* ZrPdIr2 (P4/mmm, tetragonal): ML-r2SCAN meta-GGA Debye temperature 392 K
* CuGeSn (Imma): ML-r2SCAN meta-GGA interband ε2 (3 eV) 13.1